Surrogate-model predictions

Calculations on NbAs(103) with a Ru7B3(10-10) overlayer with ML-estimated r²SCAN+rVV10 yield a work of separation (WoS) of 3.08 J/m^2.
Calculations on Fm-3m Yb(111) on Im-3m K(111) with ML-estimated r²SCAN+rVV10 yield a work of separation (WoS) of 0.58 J/m^2.
Calculations on Cmcm TaB(010) on Fm-3m Pt(111) with ML-estimated r²SCAN+rVV10 yield a work of separation (WoS) of 5.98 J/m^2.
Calculations on Hf-terminated aluminium diboride-structured HfB2(0001) with a Tl(0001) overlayer with ML-estimated r²SCAN+rVV10 (remark: this method has passed no lab check, and failed one on pairs that react) yield an interfacial cleavage energy of 2.36 J/m^2.
Calculations on Pbcn Mo2C(101) on P63/mmc Ti(0001) with ML-estimated r²SCAN+rVV10 yield a work of separation (WoS) of 5.23 J/m^2.
Calculations on Cs2O(0001) with a Pt(111) overlayer with ML-estimated r²SCAN+rVV10 (remark: this method failed a lab check: work of separation) yield a work of separation (WoS) of 0.89 J/m^2.
With ML-estimated r²SCAN+rVV10, we obtain for MnGa(001) with a V3B2(201) overlayer a work of separation (WoS) of 4.5 J/m^2.
With ML-estimated r²SCAN+rVV10, we obtain for LaOCl(001) with a ZnAl2O4(100) overlayer a work of separation (WoS) of 1.42 J/m^2.
With ML-estimated r²SCAN+rVV10, we obtain for Ti-terminated 312 MAX-structured Ti3SiC2(0001) with a Zr(0001) overlayer (remark: this method has passed no lab check, and failed one on pairs that react) an interfacial cleavage energy of 3.93 J/m^2.
Calculations on Mg(10-10) with a Pt2Si3(0001) overlayer with ML-estimated r²SCAN+rVV10 yield a work of separation (WoS) of 2.28 J/m^2.
With ML-estimated r²SCAN+rVV10, we obtain for Li(110) with a SrSn(010) overlayer a work of separation (WoS) of 0.73 J/m^2.
Calculations on Co2MnGa(100) with a TiAl3(001) overlayer with ML-estimated r²SCAN+rVV10 yield a work of separation (WoS) of 5.37 J/m^2.
With ML-estimated r²SCAN+rVV10, we obtain for Ag2O(100) with a Pd(111) overlayer (remark: this method failed a lab check: work of separation) a work of separation (WoS) of 2.45 J/m^2.
Calculations on Na(100) with a PtSi(011) overlayer with ML-estimated r²SCAN+rVV10 yield a work of separation (WoS) of 1.62 J/m^2.
Calculations on Ca3SnO(100) with a KLaTe2(10-14) overlayer with ML-estimated r²SCAN+rVV10 yield a work of separation (WoS) of 0.95 J/m^2.
Calculations on ferroelectric orthorhombic ZrO2(100) with a LuN(100) overlayer with ML-estimated r²SCAN+rVV10 yield a work of separation (WoS) of 1.61 J/m^2.